Estimates from a network trained on simulations for possibly hypothetical materials (not simulated directly)

[ML-r2SCAN meta-GGA] YNiAu2 (I-4m2): predicted band gap = 0.00 eV
[ML-HSE06 hybrid DFT] NbWReS6 (P21/m): predicted band gap = 1.03 eV
[ML-r²SCAN+D3] a-La–As–Te–Se (7 at.% La, 33 at.% As, 27 at.% Te and 33 at.% Se) (remark: a learned potential made the glass): predicted gap without tail states = 1.35 eV
[ML-r2SCAN meta-GGA] Mg2HfZr2GeN4 (C2/m): formation energy = -1.43 eV per atom
[ML-r2SCAN meta-GGA] stack with a mixed oxide of dysprosium (75%) and radium (25%) between amorphous SiO2 and amorphous HfO2 (remark: a learned potential made the glass; this method failed a lab check; the HfO2 is largely crystalline): threshold shift = -0.604 V
[ML-r2SCAN meta-GGA] Sc2CuIn8 (P4/mmm), Cu and Sc on each other's sites, charge: 0: energy to exchange two nearby atoms = 1.14 eV
[ML-r2SCAN meta-GGA] amorphous Si52La41Ti7 oxynitride with 31% N (remark: a learned potential made the glass): formation energy = -2.68 eV/atom
[ML-DD-RSH-CAM] C12H14CuN4O4 (Fdd2), oxygen monovacancy (remark: further charges may be stable): transition level above valence band (0/-1) = 4.90 eV
[ML-r2SCAN meta-GGA] Y7Hf8VN16 (Pm): predicted band gap = 0.00 eV
[ML-r2SCAN meta-GGA] V4Al3 (P6/mmm), neutral vanadium monovacancy, V-rich: formation energy = 1.91 eV
[ML-r²SCAN+rVV10 with HSE06 band edges] Pm-3m MgAu(110) on R-3c InF3(10-14) (remark: this method failed a lab check): electron barrier = 0.33 eV
[ML-r²SCAN+rVV10] ordered Hg0.5Zn0.5Te (P3121), at a temperature of 300 K: isotopically pure lattice thermal conductivity = 0.74 W/(m K)
[ML-r2SCAN meta-GGA] Bi5In2 (R-3m), bismuth–indium anti-site defect pair, charge: 0: energy to exchange two nearby atoms = 0.07 eV
[ML-r2SCAN meta-GGA] Tl2Be2Si6O15 (Cmc21): electron effective mass = 1.26 electron masses
[ML-r²SCAN+rVV10 with HSE06 band edges] InSb(100)/trigonal SiO2(01-11) heterointerface: valence offset (film less substrate) = 4.32 eV
[ML-r²SCAN+rVV10] amorphous La52Al48 oxynitride with 49% N (remark: a learned potential made the glass): Young's modulus = 99 GPa
[ML-LAK] NaCa7Mn7Zn8P15 (P1): predicted band gap = 0.77 eV
[ML-r²SCAN+rVV10] bilayer InGeI3 (remark: this method failed a lab check): work of separation = 0.205 J/m²
[ML-r²SCAN+rVV10 with HSE06 band edges] ilmenite-type MgTiO3(10−14) covered by Na(110): electron barrier = 0.51 eV
[ML-HSE06 hybrid DFT] lanthanum sulfide (C2/m), lanthanum antisite on the sulfur site (remark: further charges may be stable): transition level above valence band (+1/0) = 2.40 eV
[ML-r2SCAN meta-GGA] Ba2Ra2SrMgO6 (C2/c): mean linear thermal expansion at 300 K = 14.6 ppm/K
[ML-r²SCAN with HSE06 band edges] SrWO4 (P4/nbm), P on O's site (remark: further charges may be stable): transition level above valence band (0/-1) = 3.50 eV
[ML-r2SCAN meta-GGA] SnAg6Al3 (P21/m), (010) surface: work function = 4.47 eV
[ML-r2SCAN meta-GGA] ScHfNi2 (Amm2): plasma frequency = 4.06 eV